Values estimated by a neural network for materials that may not exist (not calculations)

Calculations on the titanium vanadium indium nitride Ti4VInN6 (F-43m, No. 216) with ML-r²SCAN yield a shear modulus of 124 GPa.
Calculations on the β-Al0.75In0.25GaO3/β-Al0.75In0.5Ga0.75O3 heterojunction, (001) orientation, at the in-plane lattice constant of β-In0.25Ga1.75O3 with an ML model of a dielectric-dependent hybrid with spin–orbit coupling (remark: this method failed a lab check) yield a conduction band discontinuity ΔE_c (positive if higher in β-Al0.75In0.5Ga0.75O3) of -0.31 eV.
With ML-r2SCAN with hybrid band edges, we obtain for a-NdO1.09N0.27 on a 4H-SiC substrate (remark: a learned potential made the glass; this method failed a lab check; 4f levels left out) a CBO (barrier for electrons) of -0.41 eV.
With ML-r²SCAN, we obtain for a V_Ag^0 center in molybdenum silver silicide MoAgSi2 (P21, No. 4) (Ag-rich regime) a formation energy E_f of 0.52 eV.
Calculations on the (001) surface plane of palladium iridium oxide PdIr3O7 (P21/m, No. 11) with ML-r²SCAN yield a γ_surf of 1.19 J/m².
Calculations on LaInS2 (I41/amd) with ML-r2SCAN+rVV10 yield an enthalpy of formation of -1.62 eV/atom.
Calculations on C on S's site in C12H17NS2 (P21) with ML-r2SCAN with HSE06 band edges (remark: further charges may be stable) yield an acceptor ionization energy (1−/0) of 3.32 eV.
Calculations on the indium zirconium sulfide InZr2S4 (Cm, No. 8) with ML-r2SCAN+rVV10 (remark: without LO-TO splitting) yield an ω_max(Γ) of 347 cm^-1.
Calculations on Ca12ScB3Sb4O12 (Cc) with ML-r2SCAN+rVV10 yield a shear modulus of 40.5 GPa.
With ML-r2SCAN+rVV10, we obtain for the barium yttrium gold selenide BaYAuSe3 (C2/m, No. 12) an enthalpy of formation of -1.72 eV/atom.
With ML-r²SCAN, we obtain for the calcium tungsten oxide Ca15WO17 (Pmm2, No. 25) a shear modulus of 72 GPa.
Calculations on amorphous Ge26Sb5S69 with an ML model of a learned potential yield a mass per unit volume of 2.56 g/cm3.
Calculations on the (001) surface plane of rubidium silver vanadium sulfide Rb2AgVS4 (Fddd, No. 70) with ML-r²SCAN yield an ionisation energy of 4.58 eV.
Calculations on diamond(110) contacted by HfN with ML-r²SCAN yield an interfacial energy σ of 4.09 J/m².
With ML-r²SCAN, we obtain for Be10O7N2 (R3m, No. 160) (300 K) a monoisotopic lattice thermal conductivity of 90 W m⁻¹ K⁻¹.
Calculations on Gd3Ge3B7W5 (P21/m, No. 11) with ML-r²SCAN yield a plasma frequency ω_p of 2.34 eV.